Surrogate-model predictions for materials that may not exist.

ML-r²SCAN+rVV10 run on Mg5Te4S (I-4m2) finished: mean lattice thermal conductivity with one isotope of each element at 300 K by the Boltzmann equation in r2SCAN = 8.0 W/(m K)